Estimates for ideal, clean interfaces

Formula  Theory  Remark  Work of separation [J m-2]
Cmcm Zr3AlN(001) on P63/mmc Ti2GaN(0001)  ML-predicted r2SCAN+rVV10  -  3.58
rhombohedral antimony triiodide (0001) covered by trigonal SrMg₂As₂(0001)  ML-predicted r2SCAN+rVV10  -  0.46
orthorhombic calcium chloride (010) covered by body-centered cubic sodium(111)  ML-predicted r2SCAN+rVV10  this method failed a lab check: work of separation  0.27
scheelite-type CaZnF₄(001) covered by cubic thorium mononitride (100)  ML-predicted r2SCAN+rVV10  this method failed a lab check: work of separation  1.51
Fd-3m YRh2(110) on P63/mmc AlTi4N3(0001)  ML-predicted r2SCAN+rVV10  -  4.7
Pm-3m Ti3AlN(110) on P42/n Nb3Si(110)  ML-predicted r2SCAN+rVV10  -  4.33
hexagonal molybdenum diselenide (0001) covered by tetragonal tantalum dioxide (101)  ML-predicted r2SCAN+rVV10  this method failed a lab check: work of separation  0.62
tetragonal tungsten disilicide (001) covered by tetragonal indium bismuthide (001)  ML-predicted r2SCAN+rVV10  -  1.01
monoclinic arsenic telluride (001) covered by anti-ThCr2Si2-type Gd₂BiO₂(101)  ML-predicted r2SCAN+rVV10  this method failed a lab check: work of separation  0.97
orthorhombic copper germanium telluride (101) covered by orthorhombic Ru₂Si(100)  ML-predicted r2SCAN+rVV10  -  3.03
P41212 Ti5Si4(101) on Pm-3m LaSn3(100)  ML-predicted r2SCAN+rVV10  -  2.36
copper(111)–calcium molybdate (001) (scheelite structure) interface  ML-predicted r2SCAN+rVV10  this method failed a lab check: a work of adhesion's change between two substrates  0.6
Pmc21 ScAlN2(010) [wurtzite (10-10)] on P4/nmm BaHI(001)  ML-predicted r2SCAN+rVV10  -  0.43
tetragonal calcium peroxide (001) covered by cubic cesium hexachloroplumbate(IV) (100)  ML-predicted r2SCAN+rVV10  -  0.2
rhombohedral chromium tribromide (0001) covered by hexagonal holmium(0001)  ML-predicted r2SCAN+rVV10  this method failed a lab check: work of separation  1.34
inverse perovskite Ti₃InN(100) covered by tetragonal cobalt distannide (101)  ML-predicted r2SCAN+rVV10  -  2.37